Machine-learning estimates for materials that may not exist (not simulated directly).

amorphous B0.51Si0.32Y0.17O0.664N0.664
functional: ML-r2SCAN+rVV10
remark: a learned potential made the glass
energy of formation ΔEf: -1.97 eV atom⁻¹

VB(101) (CrB structure) covered by Pb(111)
functional: ML-r2SCAN+rVV10
remark: this method failed a lab check
work of separation: 1.82 J/m^2

NTi2 [P4_2/mnm], (101) surface plane
functional: ML-r2SCAN
work function: 3.06 eV

tetragonal SrS2(100) covered by SnSe(100) (Pnma)
functional: ML-r2SCAN+rVV10 with HSE06 band edges
valence band lineup (SnSe measured from SrS2): 0.14 eV